# Estimates from a network trained on simulations for known or invented materials

ML-r2SCAN, quasi-harmonic to first order gives Fe9Gd2Ni6W3 in Fmm2 a direction-averaged linear expansion coefficient α_L(300 K) computed with the r2SCAN functional of 9.5 ×10⁻⁶ K⁻¹.
ML-r2SCAN+rVV10 gives Ta–Te–Se glass (41 at.% Ta, 37 at.% Te and 22 at.% Se) (remark: a learned potential made the glass) a mass density of 8.78 g cm⁻³.
ML-DFT-r2SCAN predicts that the interchange of one Pt atom and one Hf atom in CoHfPt6 in Fm-3m (charge: 0) has a formation energy of a close antisite pair of 1.71 eV.
ML-r2SCAN+rVV10 gives amorphous Al61Ni20P19 oxide (remark: a learned potential made the glass) a mass density of 3.25 g cm⁻³.
ML-r2SCAN+U predicts that a (010)-oriented FeO6V2 surface in C2/m (from the bulk band edges) has an ionization potential of 6.26 eV.
ML-DFT-r2SCAN predicts that glassy Ta–Zr–Hf (66 at.% Ta, 18 at.% Zr and 16 at.% Hf) (remark: a learned potential made the glass) has a formation energy relative to the pure elements of 0.18 eV atom⁻¹.
ML-DFT-r2SCAN predicts that NaThAgAs2 in P3m1 has a shear modulus of 27.8 GPa.
ML-r2SCAN+rVV10 gives Ga–Te–S glass (7 at.% Ga, 58 at.% Te and 35 at.% S) (remark: a learned potential made the glass) an E-modulus of 19.9 GPa.
ML-DFT-r2SCAN gives Pt19Sr5 in R-3m a formation energy of -0.69 eV atom⁻¹.
ML-DFT-r2SCAN predicts that Y3NiGe2 in Pnma has a bulk modulus B_0 of 79 GPa.
ML-r2SCAN+rVV10 with HSE06 band edges gives YSe(100) on Ca2Sn(001) (remark: this method failed a lab check) a barrier height Φ_Bn of 0.45 eV.
ML-DFT-r2SCAN predicts that C7NNb16S4Sn4 in P23 has an intraband plasma frequency of 2.35 eV.
ML-DFT-r2SCAN gives Os4Sc15Sn4Ta6 in I-43m a predicted E_g of 0.00 eV.
ML-r2SCAN+rVV10 gives Cd(0001) on LiF(001) (rock salt structure) (remark: this method failed a lab check) a work of interfacial separation per unit area of 0.29 J m-2.
ML-DFT-r2SCAN gives Al3Fe2Ir6Zn in Immm a formation energy of -0.64 eV atom⁻¹.
ML-r2SCAN+rVV10 gives Ge-Zr-O-N glass (cation ratio Ge:Zr = 95:5, N/(N+O) = 0.26) (remark: a learned potential made the glass) a mass density of 4.28 g cm⁻³.
an ML model of a dielectric-dependent hybrid with spin–orbit coupling predicts that Pb0.5Sr0.5ZrO3/BaSnO3 grown on SrHf0.5Ti0.5O3(001) (remark: this method failed a lab check) has a conduction band offset of the second layer with respect to the first layer of -2.19 eV.
ML-DFT-r2SCAN predicts that a (103)-oriented Dy3GeS2 surface in Immm has a vacuum work function of 2.95 eV.
ML-DFT-r2SCAN predicts that a dilute solid solution of indium in bcc Ta has a solution energy E_sol (elemental solute reference) of 0.12 eV.
ML-DFT-r2SCAN predicts that a (100)-oriented Fe4Pd12S7 surface in I-43m has a vacuum work function of 5.02 eV.
ML-DFT-r2SCAN predicts that a (101)-oriented Ba2O5Te surface in Pnnm has a surface energy γ of 0.68 J m-2.
ML-r2SCAN+rVV10 with HSE06 band edges gives monolayer InSe on Mo(111) (remark: this method failed a lab check) a barrier height Φ_Bn of 1.00 eV.
ML-DFT-r2SCAN gives CaSn2S3 in P21/m (at 300 K) a lattice thermal conductivity without isotope scattering of 1.34 W/m·K.
ML-DFT-r2SCAN gives a (001)-oriented Ag7Ga8S8Se8Zn surface in P1 a surface energy γ of 0.40 J m-2.
ML-DFT-r2SCAN predicts that a (10-11)-oriented Mn4Si5Sr surface in P6/mmm has a surface energy γ of 1.28 J m-2.
ML-r2SCAN+rVV10 predicts that a NbC(100)/SrS2(112) junction (remark: this method failed a lab check) has an interface separation energy of 0.94 J m-2.
ML-DFT-HSE06 predicts that O14P5Tl in C2/c has a predicted E_g of 4.56 eV.
ML-DFT-r2SCAN gives a (010)-oriented BaGa2SiZn surface in Imm2 a vacuum work function of 3.49 eV.
ML-DFT-r2SCAN predicts that In3Ti5 in P63/mcm has an average linear thermal expansion coefficient at 300 K of 10.0 ×10⁻⁶ K⁻¹.
ML-DFT-r2SCAN gives a neutral V vacancy in V6IrRh in Pm-3 (V-rich) an E_f of 3.24 eV.
ML-r2SCAN+rVV10 gives Ca3S8Sr3Ti in R-3m a bulk modulus B_0 of 55 GPa.
ML-r2SCAN+rVV10 with HSE06 band edges predicts that C2/m Ni3Sn4(100) on R-3m Bi2Se3(0001) (remark: this method failed a lab check) has a barrier height Φ_Bn of -0.67 eV.